Calculated results with some random noise added

## anatase (TiO2), Mg-Y pair (MgTi–YTi)
approximate HSE06 results
binding energy (positive if they attract) (Mg_Ti(-2) + Y_Ti(-1) → Mg_Ti–Y_Ti(-3)): -0.21 eV

## TaC (space group Fm-3m), Ti migration by the vacancy mechanism, rock-salt, on Ta's site, paired with a vacancy of Ta
approximate r²SCAN results
remark: The lowest form has the vacancy as far from the guest as the definition allows, so they may repel, and be kept together only by the definition
migration barrier (in all three dimensions): 5.61 eV

## alpha-Al2O3, Ca-vacancy pair (CaAl–VO)
approximate HSE06 results
binding energy (positive if they attract) (between neutral defects): 5.14 eV

## diamond-cubic Ge (space group Fd-3m), S on Ge's site next to Si on Ge's site
approximate HSE06 results
binding energy (positive if they attract) (S_Ge(+2) + Si_Ge(0) → S_Ge–Si_Ge(+2)): -0.2 eV

## molybdenite (MoS2) (space group P63/mmc, No. 194), Ta-vacancy pair (TaMo–VMo)
approximate HSE06 results
binding energy (positive if they attract) (Ta_Mo(-1) + v_Mo(-1) → Ta_Mo–v_Mo(-2)): -0.2 eV

## bixbyite Y2O3, oxygen–yttrium divacancy (VO–VY)
approximate HSE06 results
binding energy (positive if they attract) (Fermi level at mid-gap): 2.97 eV

## cuprite Cu2O, Au diffusing interstitially, singly negative
approximate HSE06 results
remark: The lowest form's or the saddle's largest moves, in the smaller cell and then in HSE06, add up to over 0.8 Å, so HSE06's value is less sure
migration barrier (in all three dimensions): 0.67 eV

## 4H-SiC, Ga-O pair (Ga_Si–O_i)
approximate HSE06 results
binding energy (positive if they attract) (Ga_Si(-1) + O_i(0) → Ga_Si–O_i(-1)): -0.21 eV

## ZnSe, N-N pair (NSe–NSe)
approximate HSE06 results
binding energy (positive if they attract) (between neutral defects): 0.31 eV

## zinc-blende ZnS, vacancy-mediated Na diffusion on the Zn sublattice, triply negative
approximate r²SCAN results
remark: The guest and the vacancy have formal charges of one sign, so they may repel, and be kept together only by the definition; In r2SCAN a form with the empty site further from the guest, or the host further rearranged, lies up to 0.3 eV below the lowest compact form; The r2SCAN search in 216 sites also met a path whose top is at only about 0.9 eV
migration barrier (in all three dimensions): 0.98 eV

## AlAs, Si-Te pair (SiAl–TeAs)
approximate HSE06 results
binding energy (positive if they attract) (Fermi level at the conduction band's bottom): 0.87 eV

## GaN, Ge-N pair (Ge_Ga–N_i)
approximate HSE06 results
transition level above valence band (+1/0): 1.86 eV